Machine-learning estimates, not calculations

- alpha-quartz germanium oxide, C_O-Al_Ge complex: surrogate HSE E_b (positive if bound) for E_F at midgap 1.1 eV